Crystal & Space group & Theory & Result \\
\hline
Ag2ZnSiS4 & Pmn21 & ML-r²SCAN & me*[001] 0.243 m_0 \\
Fe(NH3)2As2O4 & C2/c & ML-HSE06 & clamped-ion polarisability 15.1 Å³ per formula unit \\
Sr2Ca4ZnFe13Au10 & Amm2, orthorhombic & ML-r²SCAN & unscreened intraband plasma energy 2.86 eV \\
NdCo2Pd & P4/mmm & ML-r²SCAN & density of states at the Fermi energy including spin-orbit interaction 0.480 per eV per atom \\